{"compound": "ScAl4N5", "space_group": "P63mc", "system": "Al migration by the vacancy mechanism, charge: 2, path: the easiest", "method": "ML-HSE06 on a learned potential's paths", "diffusion barrier [eV]": 2.05}
{"compound": "InRuO4", "space_group": "P21/c", "system": "indium vacancy migration, ion charge: 3, path: the easiest", "method": "ML-r2SCAN on a learned potential's paths", "diffusion barrier [eV]": 1.81}
{"compound": "Sb2Mo3Ir4O20", "space_group": "Pmmn", "system": "Ir_i diffusion, ion charge: 2, path: the easiest", "method": "ML-r2SCAN+U on a learned potential's paths", "diffusion barrier [eV]": 1.58}
{"compound": "TlS", "space_group": "Fm-3m", "system": "S migration by the vacancy mechanism, path: the easiest", "method": "ML-r2SCAN on a learned potential's paths", "diffusion barrier [eV]": 0.93}